Learned estimates of DFT results for possibly hypothetical materials:

interface of In0.3125Al0.6875As0.1875P0.8125 with InxGa1−xP (x = 0.75), (110) orientation, at the in-plane lattice constant of GaAs
functional: ML-HSE06 + SOC
remark: this method failed a lab check
conduction band discontinuity ΔEc (positive if higher in In0.75Ga0.25P): -0.11 eV

interface of AlAs1−xSbx (x = 0.25) with CdxMg1−xSe (x = 0.0625), (110) orientation, at the in-plane lattice constant of InP
functional: ML-HSE06 + SOC
remark: this method failed a lab check
conduction band discontinuity ΔEc (positive if higher in Cd0.0625Mg0.9375Se): -0.14 eV

GaAs0.4375P0.5625/Hg0.25Zn0.4375Cd0.3125S on GaP(001)
functional: ML-HSE06 + SOC
remark: this method failed a lab check
conduction band discontinuity ΔEc (positive if higher in Hg0.25Zn0.4375Cd0.3125S): -0.84 eV

Al0.8125Ga0.1875N/In0.125Ga0.875N on GaN(0001)
functional: ML-HSE06 + SOC
remark: this method failed a lab check
conduction band discontinuity ΔEc (positive if higher in In0.125Ga0.875N): -1.36 eV